These notes report only estimates from a machine-learned model of what the named methods would give, not calculations or measurements. Some random noise has been added.

Our estimated r2SCAN estimate of the interface segregation energy for Sn substituting for Si at the interface of Au on Si(110) (remark: an idealized interface) is -0.29 eV.
Within the estimated r2SCAN approximation, the interface segregation energy (referenced to the dopant inside the semiconductor, negative if the best interface site attracts it) for a single Sn atom replacing Si at the interface that Si(111) forms with Lu3Si5 (remark: an idealized interface) takes the value -0.2 eV.
Next is interstitial Ru next to interstitial Sc in zinc-blende AlAs (F-43m), where estimated HSE06 puts the binding energy (positive if they attract) (between neutral defects) at 1.3 eV.
Note that the estimated HSE06 pair stabilization energy (energy saved by combining two neutral defects into a neutral complex) for one Ag atom in place of a host W atom paired with the Mg-on-W substitution at nearest-neighbour distance in ML WSe2 is 1.2 eV.
Modelling the Au–Sn complex (AuHf–SnHf) in HfSiO4 (I41/amd) with estimated HSE06, one finds that the Eb (energy released on pairing) for neutral pair from neutral constituents is 0.8 eV.
Note on La substituting for Si complexed with vanadium substituting for Si in zinc-blende SiGe (an ordered alloy): binding energy (positive if they attract) (between neutral defects) with estimated HSE06 is 2.1 eV.
With the estimated r2SCAN functional, the interfacial work of separation for an interface holding a sheet density of 1.0e15 Cl atoms per cm² between Pd(001) and SnO2(101) (rutile structure) (remark: not checked against measurements) works out to about 0.1 J m⁻².
At the estimated r2SCAN level, the segregation energy for the VN/Si(111) interface with a substitutional In atom (remark: an idealized interface) is -1.08 eV.
The binding energy (positive if they attract) (between neutral defects) obtained with estimated HSE06 for interstitial Ru next to interstitial Zn in zinc-blende CdTe (F-43m) is 1.74 eV.
Note that the estimated r2SCAN best-site segregation energy (interface minus semiconductor interior) for the Al-on-Ge substitution at the interface that Ge(001) forms with Mo3Ge (remark: an idealized interface) is -1.1 eV.
Within the estimated HSE06 approximation, the complex binding energy (neutral defects, positive means attraction) for Cu in an interstitial position next to Zn in an interstitial position (Cu_i–Zn_i) in molybdenite (molybdenum disulfide) (P6_3/mmc) takes the value 0.8 eV.
Estimated r2SCAN | Al on the Si sublattice at the interface that Si(001) forms with Zr5Ge3 (remark: an idealized interface) | interface segregation energy (referenced to the dopant inside the semiconductor, negative if the best interface site attracts it) | -2.42 eV
With the estimated HSE06 functional, the association energy (positive if bound) for neutral defects for Cl_As-Alᵢ in cubic BAs works out to 1.77 eV.
In this work, the interstitial binding energy (relative to the existing neutral cluster and a distant neutral interstitial, positive if bound) for the vacancy-centred SbV cluster in Ge with interstitial Au attached at the estimated HSE06 level is 4.2 eV.
Estimated HSE06 predicts the binding energy (energy released on pairing) for neutral pair from neutral constituents for the Mo–F complex (Mo_{W}–F_{i}) in 2H-WSe2 to be 0.8 eV.
The entry for the Cr-Sb pair (Crᵢ–Sb_{Si}) in 4H-SiC (P6₃mc) records the estimated HSE06 pairing energy (neutral pair from neutral constituents, isolated defects minus complex) as about 0.6 eV.
The entry for Sn(100) on Hf-terminated HfB2(0001) (aluminium diboride structure) with 7.8 atoms/nm² of N between them (remark: this method has passed no lab check, and failed one on pairs that react) records the estimated r2SCAN+rVV10 relaxed work of separation (impurity left on the energetically preferred surface) as 1.2 J m⁻².
[estimated r2SCAN] The segregation energy for the Pt_i defect at the Ir2Si (Co2Si type)/Si(111) interface (remark: an idealized interface) is -1.31 eV.
